Estimates, from a fitted model

compound | ML-estimated fundamental gap [eV]
Ba$_{3}$Ti$_{3}$N$_{2}$O$_{12}$ | 2.95
Na2CdInS2Cl3 | 3.18
In$_{2}$FeS$_{3.63}$Se$_{0.37}$ | 1.33
CuInS$_{0.23}$Se$_{1.77}$ | 0.98
Mg2TaN3 | 2.44
Sr$_{3}$Mn$_{1.9}$Ir$_{0.1}$O$_{7}$ | 1.20
LiAl$_{0.8}$Ga$_{0.2}$Se$_{2}$ | 3.75
BaTi$_{2}$F$_{7}$ | 4.27
Ba0.52Sr1.48MnReO6 | 0.80
Cd$_{0.57}$Mg$_{0.43}$Te | 2.30
KPb$_{0.3}$Sn$_{0.7}$I$_{3}$ | 1.52
Ba$_{2}$PtS$_{3}$ | 1.42
Sr$_{0.6}$Ba$_{0.4}$AgP (Pnma) | 1.07
PrGdNi2BiSb | 0.13
In(CuTe)$_{3}$ | 0.81
Rb$_{0.25}$Cs$_{0.75}$DyZnS$_{3}$ | 3.21
NaSb0.7As0.3O3 | 3.82
K$_{2}$NiBr$_{4}$ | 2.36
Tm$_{2}$NiB$_{4}$O$_{10}$ | 4.17
AgScSnSe4 | 0.86
Tl$_{0.05}$TePb$_{0.95}$ | 0.32
InCuTeS | 1.17
Mn(BiO$_{3}$)$_{2}$ (P4$_{2}$/mnm) | 1.14
Ga0.48In1.52Se3 | 1.99
Ag$_{3}$TeAsO$_{4}$ | 2.03
CsYMgSe$_{3}$ | 2.90
Ag$_{0.94}$BiS$_{6}$Cu$_{0.06}$P$_{2}$ | 1.61
InAgBi4S8 | 1.04
K$_{2}$MgGe$_{3}$Se$_{8}$ | 2.21
Y$_{1.9}$Ga$_{0.1}$O$_{3}$ | 5.85
Sm(TlS)$_{3}$ | 1.65
CsAl3Se7.3S0.7O21 (P-62c) | 5.07